Estimated by a model fitted to DFT

compound, system, functional, migration barrier [eV]
4H-silicon carbide, "diffusion of interstitial Mn, neutral charge state", estimated HSE06, 2.27